Approximate values from a learned model for materials that may not exist (not simulated directly).

Calculations on Ba4Sr2PaTaO12 [Fm-3m] with ML-r2SCAN yield a density of 6.39 g/cm³.